A fitted model's guesses for real and hypothetical materials (not first-principles results)

When Cl substituting for S in As1 Au1 S1 [Pca2$_1$] is calculated with ML-r²SCAN+rVV10 with HSE06 band edges (remark: further charges may be stable), the E(+/0) - E$_{VBM}$ is 0.52 eV.
When Cu1 O12 Sc7 [R3] is calculated with ML-hybrid DFT (HSE06), the high-frequency relative permittivity is 4.71.